None of the values below was calculated or measured; each is a machine-learned estimate of what the named method would yield. Some random noise has been added.

We report the ML-estimated HSE06 defect binding energy (pair and separate parts all uncharged, positive means bound) for an extra Co atom between lattice sites directly beside a vacancy left by a missing N atom in Si2N2O as 5.4 eV.
The pair binding energy (neutral charge states, negative if unbound) that ML-estimated HSE06 assigns to interstitial Fe adjacent to the F interstitial in InGaZnO4 is 3.4 eV.
Q: What is the ML-estimated r2SCAN+rVV10 work of separation (relaxed separated slabs minus the joined interface, per unit area, with the impurity on its preferred side) for an interface holding O at a dose of 1.5e14 cm^-2 between Ni(111) and Ti-ended 312 MAX-type Ti3AlC2(0001) (remark: this method has passed no lab check, and failed one on pairs that react)? A: about 4.4 J/m2.
For the neutral-state binding energy of ZrO2 (P21/c) containing the Fe_Zr substitutional defect and an extra O atom between lattice sites as nearest neighbours, ML-estimated HSE06 yields 0.82 eV.
Result for the Al(001)/aluminium diboride-type MgB2(10-11) stack with a sheet density of 7.4e14 O atoms per cm² between the layers (remark: this method has passed no lab check, and failed one on pairs that react), ML-estimated r2SCAN+rVV10 level, work of adhesion (energy per area to part the interface into relaxed surfaces, leaving the impurity where the energy is lower): 1.4 J/m2.
For reference, the ML-estimated r2SCAN interfacial dopant segregation energy for Sb on the Si sublattice at the interface of Si(111) with an overlayer of YTe (remark: an idealized interface) is about -1.7 eV.
System: substitutional Ba on the Si site paired with one vanadium atom in an interstitial position at nearest-neighbour distance in SiGe; functional: ML-estimated HSE06; neutral-state binding energy: about 2.3 eV.
The ML-estimated HSE06 prediction for the interstitial trapping energy of Hf at an interstitial site held at a vacancy with three C on neighbouring lattice sites in Ge (remark: all defects neutral) is about 6.48 eV.
Checked the ML-estimated r2SCAN+rVV10 interfacial work of separation for the Pt(001)-on-IrO2(110) (rutile structure) interface carrying B impurities at 9.0e14 cm⁻² (remark: this method has passed no lab check, and failed one on pairs that react) and got 3.2 J/m².
Question: For silicon containing one S atom in an interstitial position attached to a dopant-vacancy complex of composition As4V, what is the interstitial detachment energy (cost of moving the added interstitial far from the cluster, all species neutral) in ML-estimated HSE06? Answer: about 1.2 eV.
In ML-estimated r2SCAN, the energy of segregation (dopant at the optimal interface site minus dopant in the semiconductor) associated with an extra Hf atom between lattice sites at the boundary between Si(001) and a film of Ni3Sb (remark: an idealized interface) is -3.8 eV.
ML-estimated r2SCAN puts the interfacial segregation energy for one Nb atom in an interstitial position located at the Si(001)/Ni3Ge boundary (remark: an idealized interface) at about -1.6 eV.
In the ML-estimated r2SCAN description of Ge on the Si sublattice at the interface between Na (bcc) and Si(110) (remark: an idealized interface), the minimum segregation energy (interface minus semiconductor interior, at the most favourable site) is -0.23 eV.
For the relaxed separation work (lower of the values for leaving the impurity on the film or on the substrate) of the La(111)-on-rock salt-type TiN(001) interface carrying an amount of O equivalent to 1.38 ML (remark: this method has passed no lab check, and failed one on pairs that react), ML-estimated r2SCAN+rVV10 yields 1.3 J/m².
Here the pair binding energy (neutral charge states, negative if unbound) for a defect pair in WSe2 (P63/mmc) with the Ru_W substitutional defect next to an extra Co atom between lattice sites is given by ML-estimated HSE06 as 1.4 eV.
Within ML-estimated HSE06, the interstitial detachment energy (cost of moving the added interstitial far from the cluster, all species neutral) for the complex formed when the Ta_i defect joins a vacancy with one Ge on neighbouring lattice sites in Si (Fd-3m) comes to about 3.8 eV.
